Crystal & Symmetry & Functional & Valence-band separation E_v1 − E_v2 within the VBM spin channel [eV] \\
\hline
CuO8PtSe2 & P21/c & ML-r2SCAN+U & 0.009 \\
SrMg28Cu7O36 & P-1 & ML-r²SCAN & 0.037 \\